Estimated by a model fitted to DFT

[ML-predicted r2SCAN+rVV10] V(110)–InTaO4(010) interface (remark: this method failed a lab check: a work of adhesion's change between two substrates): work of separation = 3.17 J/m^2
[ML-predicted r2SCAN+rVV10] R-3m Ba3As2O8(0001) on Fm-3m PbS(100): work of separation = 0.41 J/m^2
[ML-predicted r2SCAN+rVV10] TiAl(101) on Sc-ended ScB2(11−21) (aluminium diboride structure) (remark: this method has passed no lab check, and failed one on pairs that react): work of separation = 2.18 J/m^2
[ML-predicted r2SCAN+rVV10] Tl(0001)–Ti-terminated Ti2SnC(0001) interface (remark: this method has passed no lab check, and failed one on pairs that react): work of separation = 2.32 J/m^2
[ML-predicted r2SCAN+rVV10] NaCl-type InTe(100) with a D8m W5Si3(100) overlayer: work of separation = 1.72 J/m^2
[ML-predicted r2SCAN+rVV10] Os(0001)–Y-terminated YB2(0001) interface (remark: this method has passed no lab check, and failed one on pairs that react): work of separation = 3.94 J/m^2
[ML-predicted r2SCAN+rVV10] 3C-Ag(111) with a β-DyH2(110) overlayer: work of separation = 1.62 J/m^2
[ML-predicted r2SCAN+rVV10] Ca(001)–CoSi2(111) interface (remark: this method has passed no lab check, and failed one on pairs that react): work of separation = 2.57 J/m^2
[ML-predicted r2SCAN+rVV10] bct In(101) with a γ-Ni(110) overlayer: work of separation = 3.02 J/m^2
[ML-predicted r2SCAN+rVV10] cubic pyrochlore Ca2Nb2O7(110) with a monoclinic NbSb2(001) overlayer (remark: this method failed a lab check: work of separation): work of separation = 1.26 J/m^2
[ML-predicted r2SCAN+rVV10] monoclinic GaTe(20-1) with a face-centered cubic Pd(110) overlayer (remark: this method failed a lab check: work of separation): work of separation = 1.55 J/m^2
[ML-predicted r2SCAN+rVV10] orthorhombic ZrPtGe(001) with a D0a Cu3Al(021) overlayer: work of separation = 3.16 J/m^2
[ML-predicted r2SCAN+rVV10] Pn-3m Cu2O(110) on P21/m ZrSe3(001): work of separation = 0.8 J/m^2
[ML-predicted r2SCAN+rVV10] Ce(111)–α-cristobalite-structured SiO2(111) interface (remark: this method failed a lab check: a work of adhesion's change between two substrates): work of separation = 1.55 J/m^2
[ML-predicted r2SCAN+rVV10] orthorhombic Sr3Sn2O7(100) with a matlockite-type NdOCl(001) overlayer: work of separation = 0.6 J/m^2
[ML-predicted r2SCAN+rVV10] tetragonal RbAlF4(001) with a CsCl-type HoMg(100) overlayer (remark: this method failed a lab check: work of separation): work of separation = 0.41 J/m^2
[ML-predicted r2SCAN+rVV10] tetragonal CuInSe2(101) with a t-ZrO2(001) overlayer: work of separation = 0.53 J/m^2
[ML-predicted r2SCAN+rVV10] 1T-PtTe2(0001) with a hexagonal Mg(0001) overlayer: work of separation = 0.79 J/m^2
[ML-predicted r2SCAN+rVV10] P4/mmm TiAlN2(001) [rock salt (100)] on Fdd2 Sr3As4(010) (remark: this method failed a lab check: work of separation): work of separation = 0.79 J/m^2
[ML-predicted r2SCAN+rVV10] tetragonal SrGa4(103) with a hexagonal LaCu2(10-10) overlayer: work of separation = 2.26 J/m^2
[ML-predicted r2SCAN+rVV10] hexagonal Mg(0001) with an oP10-CrB4(100) overlayer: work of separation = 2.97 J/m^2
[ML-predicted r2SCAN+rVV10] scheelite HfGeO4(103) with a fcc Cu(111) overlayer (remark: this method failed a lab check: work of separation): work of separation = 1.43 J/m^2
[ML-predicted r2SCAN+rVV10] inverse perovskite Ti3InN(100) with a WC-type ZrTe(10-10) overlayer: work of separation = 1.36 J/m^2
[ML-predicted r2SCAN+rVV10] Fd-3m LaPt2(111) on Fd-3m LuIr2(111): work of separation = 4.34 J/m^2
[ML-predicted r2SCAN+rVV10] orthorhombic RuGa2(010) with a hexagonal Nb4AlC3(0001) overlayer (remark: this method failed a lab check: work of separation): work of separation = 3.95 J/m^2
[ML-predicted r2SCAN+rVV10] tetragonal MgSiAs2(110) with a cubic CoSi2(111) overlayer (remark: this method failed a lab check: work of separation): work of separation = 1.51 J/m^2
[ML-predicted r2SCAN+rVV10] rhombohedral CaMgC2O6(10-14) with an orthorhombic Pt3Ge2(101) overlayer (remark: this method failed a lab check: work of separation): work of separation = 0.48 J/m^2
[ML-predicted r2SCAN+rVV10] orthorhombic Mo2C(010) with a face-centered cubic Th(100) overlayer: work of separation = 4.05 J/m^2
[ML-predicted r2SCAN+rVV10] L12 ScRh3(100) with an orthorhombic Y3Ge5(001) overlayer: work of separation = 4.9 J/m^2
[ML-predicted r2SCAN+rVV10] B2 TlCl(100) with a monoclinic Pt3Si(10-1) overlayer (remark: this method failed a lab check: work of separation): work of separation = 0.59 J/m^2
[ML-predicted r2SCAN+rVV10] P6422 TaSi2(0001) on P-3m1 CaZn2As2(0001) (remark: this method failed a lab check: work of separation): work of separation = 1.63 J/m^2
[ML-predicted r2SCAN+rVV10] rhombohedral NaInSe2(10-14) with a cubic Ca3SnO(110) overlayer: work of separation = 1.07 J/m^2